Learned estimates of DFT results for known or invented materials (not first-principles results).

Compound, Symmetry, Method, Remark, Result
"interface of Ga0.875In0.125Sb with InSb0.625P0.375, coherently strained to (001)-oriented InP", -, ML-HSE06+SOC, this method failed a lab check, valence band step from InP0.375Sb0.625 to In0.125Ga0.875Sb 0.18 eV
monoclinic Zr2Mn4FeSi4Ge, C2/m, ML-r²SCAN, -, shear modulus 93 GPa
a-Se0.57S0.24As0.12Si0.07, -, ML-r2SCAN+rVV10, a learned potential made the glass, formation energy -0.06 eV atom⁻¹
tetragonal La2Pd4ZnSi3 (110) surface, P-4m2, ML-r²SCAN, -, work function Φ 3.69 eV